Q: What does ML-DFT (r2SCAN) give for B2 Nb1 S6 Tl1 in Pna21, No. 33?
A: The r2SCAN electronic dielectric constant is 6.73.

Q: What does ML-r2SCAN+rVV10 give for a-Al0.78Mg0.22O1.39 (remark: a learned potential made the glass)?
A: The mass density (ρ) is 3.07 g cm⁻³.

Task: estimate the ML model of the study of adsorption in HSE06+D4 (starting from r2SCAN's structures) result for the (20-1) surface of Dy1 Se2 Tl1 in C2/m, No. 12.
Answer: ΔE_ads(H2O) at the HSE06-D4 level -0.68 eV

Task: estimate the ML-G0W0 with spin-orbit coupling result for BiSn4PTe4 in I4.
Answer: estimated energy band gap 0.32 eV

Task: estimate the ML-r2SCAN with HSE06 band edges result for a sodium self-interstitial in Na2 S1 in Fm-3m, No. 225 (remark: further charges may be stable).
Answer: (+/0) charge transition level above the VBM 3.41 eV

Task: estimate the ML-hybrid DFT (HSE06) result for Mo3 O26 Si4 W3 in P-1, No. 2.
Answer: estimated energy band gap 3.44 eV

Q: What does ML-hybrid DFT (HSE06) give for iodine at the tellurium position in Te2 W1 in P63/mmc, No. 194 (remark: further charges may be stable)?
A: The (+/0) charge transition level above the VBM is 1.05 eV.

Task: estimate the ML-r2SCAN+rVV10 result for Be4 Ge1 Te5 in P63mc, No. 186.
Answer: estimated energy band gap 0.96 eV